Estimates for ideal, clean interfaces

crystal, functional, work of separation per unit area [J m⁻²]
I4/mmm ZrAl3(101) on Pm-3m MgPd(111), ML-estimated r2SCAN+rVV10, 3.4
hcp Tl(0001)/hexagonal BaAg₅(0001) junction, ML-estimated r2SCAN+rVV10, 1.38